Estimated by a model fitted to DFT

Th(111) [Fm3̄m]/HfB₂(0001) [P6/mmm] interface
functional: surrogate r²SCAN+rVV10
work per unit area to separate the interface into two free surfaces: 4.4 J/m^2

ZrMo₂(111) [Fd3̄m]/MgPd(100) [Pm3̄m] interface
functional: surrogate r²SCAN+rVV10
work per unit area to separate the interface into two free surfaces: 4.1 J/m^2

Ti₃Se₄(101̄0) [P6₃/m]/NbAu₂(101̄1) [P6/mmm] interface
functional: surrogate r²SCAN+rVV10
work per unit area to separate the interface into two free surfaces: 1.9 J/m^2

Cmcm ZrSi2(010) on P4/mmm FePt(100)
functional: surrogate r²SCAN+rVV10
work per unit area to separate the interface into two free surfaces: 4.4 J/m^2

TbMg(111) [Pm3̄m]/Ba₄Sb₂O(101) [I4/mmm] interface
functional: surrogate r²SCAN+rVV10
remark: this method failed a lab check: work of separation
work per unit area to separate the interface into two free surfaces: 1.2 J/m^2

P4/mbm YB4(100) on P63/mmc MoS2(0001)
functional: surrogate r²SCAN+rVV10
remark: this method failed a lab check: work of separation
work per unit area to separate the interface into two free surfaces: 0.9 J/m^2

V₃Ge(111) [Pm3̄n]/InF₃(011̄2) [R3̄c] interface
functional: surrogate r²SCAN+rVV10
remark: this method failed a lab check: work of separation
work per unit area to separate the interface into two free surfaces: 2.1 J/m^2

ZrIr₃(100) [Pm3̄m]/BaSi₂O₅(100) [Pnma] interface
functional: surrogate r²SCAN+rVV10
remark: this method failed a lab check: work of separation
work per unit area to separate the interface into two free surfaces: 0.7 J/m^2